Surrogate-model predictions for possibly hypothetical materials (not calculations)

[ML-r²SCAN+rVV10] amorphous Hf81Mo19 oxide (remark: a learned potential made the glass): Young's modulus E = 124 GPa
[ML-r2SCAN meta-GGA] BaBeSi4O4N4 [P42nm]: ε(0) = 10
[ML-r²SCAN+rVV10] La12W4O25Cl10 [P1]: effective hole mass = 7 mₑ
[ML-r2SCAN meta-GGA] LaIrSn [Immm]: predicted band gap Eg = 0.0 eV
[ML-r2SCAN meta-GGA] Sr3WO6 [R-3], at 300 K: lattice contribution to thermal conductivity in the isotopically pure limit = 6 W/m·K
[ML-r²SCAN+U] Sr2ZrVO6 [P-1]: electron effective mass m* = 0.9 mₑ
[ML-r²SCAN+rVV10] C4H8N2O6U [C2/c]: electron effective mass m* = 41 mₑ
[ML-r2SCAN meta-GGA] Y7Se [Cmcm], Y–Se antisite pair, charge: 0: formation energy of a close antisite pair = 2.3 eV
[ML-r²SCAN+rVV10] a-Ta0.71Al0.19W0.1O2.36 (remark: a learned potential made the glass): per-atom formation energy = -3.0 eV atom⁻¹
[ML-HSE06, on the structure from r²SCAN+U] AlCrP2O8 [P-1]: high-frequency dielectric constant = 3.0
[ML-r²SCAN with hybrid band edges] a-Pr0.8Zr0.2O1.6/Si (remark: a learned potential made the glass; this method failed a lab check; 4f levels left out): conduction band discontinuity (insulator minus the semiconductor) = 1.7 eV
[ML-r2SCAN meta-GGA] (010)-oriented Zn5Ga3 surface [Cmmm]: work function φ = 4.4 eV
[ML-r²SCAN with HSE06 band edges] orthorhombic BaGeO3, K on the Ba site (remark: further charges may be stable): charge-state transition level (0/-) referenced to the VBM = 1.5 eV
[ML-HSE06 hybrid DFT] SrMgMnS3 [Cmcm]: predicted band gap Eg = 3.1 eV
[ML-r²SCAN+rVV10] amorphous W17Se67S12Te4 (remark: a learned potential made the glass): density = 5.0 g/cm^3
[ML-r²SCAN+rVV10] Mg5TeSe4 [P-4m2]: direction-averaged coefficient of linear thermal expansion (CLTE) at 300 K = 5 ×10⁻⁶ K⁻¹
[ML-DFT-LDA] (100)-oriented Ti4N5 surface [I4/m]: surface energy σ = 1.7 J m⁻²
[ML-r2SCAN meta-GGA] (010)-oriented MgHf3P4 surface [P2/c]: work function φ = 3.8 eV
[ML-r2SCAN meta-GGA] Na5YHf2Ru4O16 [P63/mmc], temperature: 300: directionally averaged lattice thermal conductivity κl at 300 K for a monoisotopic composition (Peierls–Boltzmann equation, r2SCAN) = 4 W/m·K
[ML-r²SCAN+rVV10] Fm-3m Pt(100) on Pm-3m BaTiO3(100) (remark: this method failed a lab check): interfacial work of separation = 1.9 J m⁻²
[ML-r2SCAN meta-GGA] ScNi2Ga/Si (110) interface: areal energy density of the interface = -0.1 J m⁻²
[ML-r2SCAN meta-GGA] Sr4PdBi2Sb2 [C2/m]: electron-phonon resistivity at 300 K = 116 μΩ·cm
[ML-r2SCAN meta-GGA] WC/AlGaN2 (0001) interface: areal energy density of the interface = 2.6 J m⁻²
[ML-r2SCAN meta-GGA] Mn3ZnFe3NiPt4 [Imm2]: bulk modulus K = 175 GPa